Compound & Space group & System & Theory & E_surf [J m-2] \\
\hline
F2FeO3Sb(10-1) surface & P21/m & - & ML-DFT (r2SCAN) & 0.75 \\
Ag2Co3F8(10-1) surface & C2/m & - & ML-DFT (r2SCAN) & 0.42 \\
Hf4NZr(001) surface & C2/c & - & ML-DFT (r2SCAN) & 2.15 \\
ScAlN2 & P3121 & (01-12) surface & ML-r2SCAN+rVV10 & 2.17 \\
Cd2GaPd6Se12 & Immm & (013) surface & ML-DFT (r2SCAN) & 0.48 \\
N2SiSr(011) surface & P212121 & - & ML-r2SCAN+U & 1.47 \\
Br8ORe2(001) surface & P-1 & - & ML-DFT (r2SCAN) & 0.04 \\
ordered Sc0.75Al0.25N(010) surface & Cm & - & ML-DFT (r2SCAN) & 1.69 \\
LuP2Ta(11-23) surface & P63/mmc & - & ML-DFT (r2SCAN) & 1.72 \\
BrNbW3(10-12) surface & P-3m1 & - & ML-r2SCAN+rVV10 & 1.22 \\
CoCr5V6(121) surface & Immm & - & ML-DFT (r2SCAN) & 2.70 \\
CoS (cobaltous sulfide) & P4/nmm & (001) slab & ML-r2SCAN+rVV10 & 0.24 \\